| formula | symmetry | case | method | remark | result |
|---|---|---|---|---|---|
| amorphous N0.63Ba0.37 (2.550 g/cm3) | - | - | ML-r²SCAN | a learned potential made the glass | static dielectric constant 16.1 |
| amorphous niobium hafnium barium oxynitride (Hf/(Nb+Hf+Ba) = 0.42, Ba/(Nb+Hf+Ba) = 0.09, N/(N+O) = 0.16) | - | - | ML-r2SCAN with HSE06's shift | a learned potential made the glass; this method failed a lab check | predicted E_Tauc 3.61 eV |
| I41/amd Sn(100) on Fm-3m VAs(100) | - | - | ML-r2SCAN+rVV10 | this method failed a lab check | work of separation (WoS) 0.98 J/m² |
| orthorhombic Ti3W | Cmcm | (023) surface plane | ML-r²SCAN | - | E_surf 2.16 J/m² |
| rhombohedral KGaAs2O7 | R-3m | - | ML-r²SCAN | - | high-frequency dielectric constant ε∞ 2.90 |
| triclinic NaTi6CdBi4 | P1 | (010) surface plane | ML-r2SCAN+rVV10 | - | work function 3.63 eV |
| tetragonal Sr4Hf3O10 | I4/mmm | (301) surface plane | ML-r2SCAN+rVV10 | - | E_surf 1.43 J/m² |
| hexagonal cerium(III) arsenate | P6222 | at T = 300 K | ML-r2SCAN+U | - | κ_lat without phonon-isotope scattering 3.7 W m⁻¹ K⁻¹ |
| amorphous La0.8Hf0.13Ta0.07O1.64 | - | - | ML-r2SCAN with HSE06's shift | a learned potential made the glass; this method failed a lab check | predicted E_Tauc 5.03 eV |
| Fddd TiSi2(010) on I4/mmm Ba3In2O6(001) | - | - | ML-r2SCAN+rVV10 with HSE06 band edges | this method failed a lab check | n-type Schottky barrier -0.33 eV |
| amorphous Ge34Te24Se42 | - | - | ML-r²SCAN | a learned potential made the glass | static dielectric constant 14.0 |
| I-42d CuAlSe2(110) on P63/mmc MoSe2(0001), fit 2 | - | - | ML-r2SCAN+rVV10 | this method failed a lab check | work of separation (WoS) 0.24 J/m² |
| amorphous Ta0.62Sn0.21Te0.17O2.31 | - | - | ML-r²SCAN | a learned potential made the glass | static dielectric constant 17.5 |
| 1L PtSe2 contacted by Pd(111) | - | - | ML-r2SCAN+rVV10 | - | Wad (unrelaxed) 1.69 J/m² |
| 4H SiC(11-20) on I-42d CdSiAs2(101) | - | - | ML-r2SCAN+rVV10 | this method failed a lab check | work of separation (WoS) 1.21 J/m² |
| interface of Ca0.5Sr0.5SnO3 with BaZrO3 grown on SrZr0.75Sn0.25O3(001) | - | - | an ML model of a dielectric-dependent hybrid + spin-orbit coupling | this method failed a lab check | CBO (BaZrO3 relative to Sr0.5Ca0.5SnO3) 1.31 eV |
| orthorhombic Ca2RuZn2 | Immm | (114) surface plane | an ML model of the study of adsorption in HSE06 (starting from r2SCAN+rVV10's structures) | - | HSE06 adsorption energy of CO -2.29 eV |
| cubic Hf6Co7O16 | Fm-3m | - | ML-r2SCAN+rVV10 | - | predicted electronic band gap 0.00 eV |
| Zn3Ga2S6 | I4/mmm | Co on Zn's site | ML-r2SCAN with HSE06 band edges | further charges may be stable | E(0/1−) - E_VBM 1.91 eV |
| SrRu2B2 | I4/mmm | - | ML-r²SCAN | - | shear modulus 48.3 GPa |
| rhombohedral La6AlFe | R3c | - | ML-r²SCAN | - | E_f -0.01 eV per atom |
| trigonal GdGaBr | P-3m1 | - | ML-r2SCAN+U+rVV10 | - | K0 34.0 GPa |
| Cu2MgO4 | Fd-3m | - | ML-r²SCAN | - | shear modulus 64 GPa |
| orthorhombic PbO(100)/rhombohedral NaInSe2(10-14) interface | - | - | ML-r2SCAN+rVV10 | this method failed a lab check | work of separation (WoS) 0.31 J/m² |